Output of a DFT surrogate for known or invented materials

| Crystal | Functional | Remark | n-type Schottky barrier height [eV] |
|---|---|---|---|
| Er$_{2}$Pt/ZnO(0001) contact | ML-r2SCAN with HSE06 band edges | this method failed a lab check; 4f levels left out | -0.30 |